Values estimated by a neural network for real and hypothetical materials (not calculations).

[ML-DFT (r2SCAN)] BaVN3 (Cmcm): estimated E_gap = 0.1 eV
[ML-r2SCAN+D4] Sb2Ir2S3 (R3, no. 146): estimated E_gap = 1.0 eV
[ML-DFT (r2SCAN)] SrY2Al9Si3Pt8 (C2/m, no. 12): shear modulus = 57 GPa
[ML-r2SCAN+rVV10, quasi-harmonic to first order] Pr2CuGe3 (Fmmm): direction-averaged linear expansion coefficient αL(300 K) computed with the r2SCAN functional = 11 ×10⁻⁶ K⁻¹